Machine-learning estimates, not calculations

cubic ScAl<sub>3</sub>(110) on cubic CsCl(110); surrogate r2SCAN+rVV10 (remark: this method failed a lab check: work of separation); work of separation 0.89 J/m2
cubic MgO(100) on trigonal ThCu<sub>2</sub>P<sub>2</sub>(0001); surrogate r2SCAN+rVV10; work of separation 0.64 J/m2
cubic Co<sub>2</sub>MnSn(110) on tetragonal MnO<sub>2</sub>(100); surrogate r2SCAN+rVV10 (remark: this method failed a lab check: work of separation); work of separation 1.97 J/m2
Im-3m W(110) on P6/mmm CoSn(0001); surrogate r2SCAN+rVV10; work of separation 5.15 J/m2
cubic ScPt(110) on tetragonal Sn(101); surrogate r2SCAN+rVV10; work of separation 2.02 J/m2
cubic CuAu<sub>3</sub>(100) on tetragonal LaCuOSe(102); surrogate r2SCAN+rVV10 (remark: this method failed a lab check: work of separation); work of separation 1.44 J/m2
Fm-3m NiSi2(110) on Fd-3m PrPt2(100); surrogate r2SCAN+rVV10; work of separation 2.93 J/m2
cubic TiC(100) on cubic Cu<sub>3</sub>TaTe<sub>4</sub>(100); surrogate r2SCAN+rVV10 (remark: this method failed a lab check: work of separation); work of separation 0.85 J/m2
F-43m AlP(110) on Pnma CaZrO3(010); surrogate r2SCAN+rVV10; work of separation 1.63 J/m2
tetragonal Mo<sub>2</sub>N(100) on tetragonal Bi<sub>2</sub>O<sub>2</sub>Se(101); surrogate r2SCAN+rVV10 (remark: this method failed a lab check: work of separation); work of separation 1.67 J/m2
Pm-3m TbZn(100) on Pm-3m YPd3(100); surrogate r2SCAN+rVV10; work of separation 3.81 J/m2
hexagonal Mg(10-10) on tetragonal SrMoO<sub>4</sub>(001); surrogate r2SCAN+rVV10 (remark: this method failed a lab check: work of separation); work of separation 0.61 J/m2